{"compound": "a-ZrO2–CoZr interface, with 7 interfacial O atoms per nm²", "method": "ML-r2SCAN", "remark": "a learned potential made the glass; this method failed a lab check", "effective work function [eV]": 3.69}
{"compound": "non-crystalline Hf-Ti-Ta-O (cation ratio Hf:Ti:Ta = 58:24:18)", "method": "ML-r2SCAN with HSE06's shift", "remark": "a learned potential made the glass; this method failed a lab check", "estimated Tauc gap [eV]": 4.36}
{"compound": "ZnSb2O3Cl2", "space_group": "Pnma", "method": "ML-r2SCAN+rVV10", "remark": "without LO-TO splitting", "top optical phonon [cm-1]": 738}
{"compound": "Pb2Ru3Sn", "space_group": "P-3m1", "method": "ML-r2SCAN", "energy of formation [eV/atom]": 0.23}
{"compound": "CuAl2(110)/MgI2(0001) interface", "method": "ML-r2SCAN+rVV10 with HSE06 band edges", "remark": "this method failed a lab check", "electron barrier [eV]": 1.45}
{"compound": "non-crystalline Al-Si-Y-O (cation ratio Al:Si:Y = 67:24:9)", "method": "ML-HSE06", "remark": "a learned potential made the glass", "estimated gap with tail states [eV]": 5.48}
{"compound": "Fe(110)–LaInO3(001) (orthorhombic perovskite structure) interface", "method": "ML-r2SCAN+rVV10 with HSE06 band edges", "electron barrier [eV]": 1.04}
{"compound": "TaRu on Cd2SeTe(110)", "method": "ML-r2SCAN", "interface energy [J/m²]": 0.63}
{"compound": "non-crystalline gallium-tellurium-selenium-sulfur (23 at.% Ga, 20 at.% Te, 40 at.% Se and 17 at.% S)", "method": "ML-r2SCAN+D3", "remark": "a learned potential made the glass", "estimated gap without tail states [eV]": 1.18}
{"compound": "Mn3La3Ge", "space_group": "Cmcm", "method": "ML-r2SCAN+rVV10", "shear modulus [GPa]": 26.1}
{"compound": "TaSr5SbN4", "space_group": "P21", "method": "ML-r2SCAN+rVV10", "bulk modulus [GPa]": 57}
{"compound": "H10C8N3Cl3", "space_group": "P21/c", "method": "ML-r2SCAN+rVV10", "estimated band gap [eV]": 2.60}